Estimates, from a fitted model

CaY2UZnS8 -> ML-estimated formation enthalpy: -1.89 eV per atom
USO5 -> ML-estimated enthalpy of formation: -2.40 eV/atom